ML-r²SCAN+rVV10 with HSE06 band edges gives a Re(0001) coating on Li2CO3(001) (zabuyelite type) an electron barrier of 3.92 eV. an ML model of the study of adsorption in HSE06+D4 (starting from r²SCAN's structures) gives a (100)-oriented surface of cubic La5Ir2Pd3Au2 [Fm-3m] an adsorption energy of Cl by HSE06+D4 of -2.73 eV. ML-r²SCAN+rVV10 gives amorphous Si28.8Ca6.8O64.4 (remark: a learned potential made the glass) a formation energy of -3.05 eV/atom. ML-r2SCAN meta-GGA predicts that triclinic Al3Cu3PoSe4O4 [P-1] has a predicted band gap of 0.14 eV.